# Output of a DFT surrogate for known or invented materials (not calculations)

We ran ML-r2SCAN shifted to the HSE06 gap on the sodium uranium vanadium sulfide Na$_3$UV$_2$S$_6$ (space group C2/m) and found that its photovoltaic efficiency limit of a 0.5 μm film from direct optical transitions is 27.6 %.